Estimated by a model fitted to DFT

Compound; Space group; Case; Method; Result
tetragonal rutile SnO2; -; Li_Sn-H_i pair; estimated HSE06; binding energy associated with Li_Sn(-3) + H_i(+1) → Li_Sn–H_i(-2) 2.23 eV
zinc-blende GaP; F-43m; Re on Ga's site next to interstitial vanadium (V, which isn't a vacancy); estimated HSE06 hybrid DFT; binding energy Eb (positive = bound) for Fermi level at the conduction band minimum 1.1 eV
beta-Si3N4; P63/m; Be_i-Be_i pair; surrogate HSE06; E_B (neutral) 1.32 eV
wurtzite GaN; -; Mg replacing a Ga atom paired with an O_i interstitial; ML-estimated HSE06; binding energy (positive if they attract) (Mg_Ga(0) + O_i(+1) → Mg_Ga–O_i(+1)) 1.3 eV
silicon; -; nearest-neighbour configuration of B on the Si sublattice and Ag on the Si sublattice; surrogate HSE06; binding energy (positive if they attract) (Ag_Si(0) + B_Si(-1) → Ag_Si–B_Si(-1)) 0.27 eV
zinc-blende GaAs; -; complex of the Sc_Ga substitutional defect and the K interstitial at nearest-neighbour separation; ML-predicted HSE06; equilibrium binding energy at the conduction band's bottom 0.13 eV
HfZrO4; Pc; nearest-neighbor pair of Sr in place of one Hf atom and Si substituting for Zr, an ordered alloy; ML-estimated HSE06; binding energy of the neutral pair 1.54 eV
h-BN; -; Al on the B sublattice next to substitutional Ni on the B site; estimated HSE06; binding energy of the neutral pair 0.32 eV
wurtzite ZnO; P63mc; As on Zn's site next to Ge on Zn's site; ML-HSE06; binding energy of the neutral pair 0.27 eV
SiGe, ordered as zinc blende (the real alloy is random); -; complex of the silicon vacancy and an extra, interstitial nitrogen atom; ML-HSE06; binding energy of the neutral pair 1.87 eV
wurtzite beryllium oxide; -; magnesium-for-beryllium substitution neighboring the vanadium interstitial; ML-estimated HSE06; E_b for Mg_Be^{0} + vanadium_i^{2+} -> (Mg_Be-vanadium_i)^{2+} (isolated defects minus complex) 0.21 eV
bixbyite In2O3; -; lanthanum in place of one indium atom paired with tin substituting for indium; surrogate HSE06; Fermi-level-dependent binding energy at the conduction band's bottom 0.07 eV
diamond; -; S on C's site next to interstitial Fe; ML-estimated HSE06; binding energy of the complex formed via S_C(+1) + Fe_i(0) → S_C–Fe_i(+1) 1.63 eV
quartz-type GeO2; -; C at an interstitial site in the first coordination shell of an interstitial F atom; ML-estimated HSE06; binding energy evaluated at mid-gap 2.83 eV
monoclinic ZrO2; P21/c; nearest-neighbor pair of a H atom at an interstitial site and Se substituting for O; ML-predicted HSE06; binding energy of the -1 complex 0.29 eV
m-HfO2; -; one Fe atom in an interstitial position and Cu at a site normally held by Hf on neighbouring sites; estimated HSE06; binding energy (positive if they attract) (Cu_Hf(-1) + Fe_i(+3) → Cu_Hf–Fe_i(+2)) 2.26 eV
zinc-blende InP; -; As_In-C_In complex; surrogate HSE06; binding energy of the +3 complex -0.08 eV
β-Ga2O3; -; Mn on Ga's site next to interstitial Ga; surrogate HSE06; charge-neutral pair binding energy 2.5 eV
rhombohedral LaAlO3; -; Ag_La substitution next to a Li atom occupying a La site; ML-HSE06; complex binding energy with E_F at the valence band's top 0.64 eV
tetragonal SrTiO3; -; Mo on Ti's site next to Sn on Sr's site; ML-estimated HSE06; energy lowering upon pairing, Mo_Ti(0) + Sn_Sr(0) → Mo_Ti–Sn_Sr(0) 0.03 eV
wurtzite AlN; -; In replacing an Al atom next to Ti in place of one Al atom; surrogate HSE06; binding energy of the +1 complex 0.02 eV
litharge-type SnO; -; complex of a single Sc atom replacing Sn and C substituting for O at nearest-neighbour separation; ML-predicted HSE06; energy lowering upon pairing, C_O(+4) + Sc_Sn(-1) → C_O–Sc_Sn(+3) 1.66 eV
cuprite (Cu2O); -; Nb atom occupying a Cu site next to an extra, interstitial Cr atom; ML-predicted HSE06; binding energy when E_F lies at the valence band's top -1.61 eV
diamond-cubic Ge; Fd-3m; interstitial Li paired with substitutional N on the Ge site at nearest-neighbour distance; ML-estimated HSE06; complex binding energy, N_Ge(-1) + Li_i(+1) → N_Ge–Li_i(0) 0.98 eV